Task: estimate the ML-DFT (r2SCAN) result for orthorhombic As7CRe2Ta7 (space group Cmcm).
Answer: Im ε_inter at ħω = 1.5 eV 26.2

Q: What does ML-DFT (r2SCAN) give for TaNb4Mo5Rh2 (space group Cc)?
A: The Im ε_inter at ħω = 1.5 eV is 48.4.

Q: What does ML-DFT (r2SCAN) give for tetragonal praseodymium titanium germanide (PrTiGe) (space group P4/nmm)?
A: The Im ε_inter at ħω = 1.5 eV is 16.8.

Q: What does ML-DFT (r2SCAN) give for trigonal intermetallic Ca2Ti4Cu3Ir3 (space group P-31m)?
A: The Im ε_inter at ħω = 1.5 eV is 20.2.

Task: estimate the ML-DFT (r2SCAN) result for cubic intermetallic Pd7Ga (space group Fm-3m).
Answer: Im ε_inter at ħω = 1.5 eV 27.0

Task: estimate the ML-DFT (r2SCAN) result for tetragonal intermetallic Ni2GaZnRu (space group P4/mmm).
Answer: Im ε_inter at ħω = 1.5 eV 26.6

Task: estimate the ML-DFT (r2SCAN) result for tetragonal intermetallic Pd5PtAg6 (space group I422).
Answer: Im ε_inter at ħω = 1.5 eV 19.5

Task: estimate the ML-DFT (r2SCAN) result for trigonal intermetallic LaMgPd2Zn2 (space group P-3m1).
Answer: Im ε_inter at ħω = 1.5 eV 20.9

Q: What does ML-DFT (r2SCAN) give for hexagonal lithium antimonide (LiSb6) (space group P6/mmm)?
A: The Im ε_inter at ħω = 1.5 eV is 39.8.

Q: What does ML-DFT (r2SCAN) give for orthorhombic iron manganese phosphide (Fe2MnP) (space group Pnma)?
A: The Im ε_inter at ħω = 1.5 eV is 28.3.

Task: estimate the ML-DFT (r2SCAN) result for tetragonal intermetallic Mg5Au3 (space group I4/mcm).
Answer: Im ε_inter at ħω = 1.5 eV 33.8

Task: estimate the ML-DFT (r2SCAN) result for monoclinic intermetallic Au2CuZn (space group Cm).
Answer: Im ε_inter at ħω = 1.5 eV 8.3

Task: estimate the ML-DFT (r2SCAN) result for tetragonal intermetallic ScMg2 (space group I41/amd).
Answer: Im ε_inter at ħω = 1.5 eV 20.6

Task: estimate the ML-DFT (r2SCAN) result for Ba2La21Al21Ni8Ge17 (space group I4/mmm).
Answer: Im ε_inter at ħω = 1.5 eV 23.5

Q: What does ML-DFT (r2SCAN) give for orthorhombic intermetallic Sr3In2Co3 (space group Cmcm)?
A: The Im ε_inter at ħω = 1.5 eV is 20.8.

Q: What does ML-DFT (r2SCAN) give for trigonal CMg2NTi4 (space group P-3m1)?
A: The Im ε_inter at ħω = 1.5 eV is 19.1.